Machine-learning estimates, not calculations

Q: What does estimated r²SCAN+rVV10 give for R32 Ni3Se2(11-20) on P42/mnm MgF2(101) (remark: this method failed a lab check: work of separation)?
A: The work of separation per unit area is 0.59 J m⁻².

Task: estimate the estimated r²SCAN+rVV10 result for RaF2(111) with a GaGeTe(0001) overlayer.
Answer: work of separation per unit area 0.52 J m⁻²

Q: What does estimated r²SCAN+rVV10 give for Cmc21 Si2N2O(100) on R-3 CaPdF6(01-12)?
A: The work of separation per unit area is 2.01 J m⁻².

Task: estimate the estimated r²SCAN+rVV10 result for ZnTe(110) with a CuAl(11-2) overlayer (remark: this method failed a lab check: work of separation).
Answer: work of separation per unit area 1.02 J m⁻²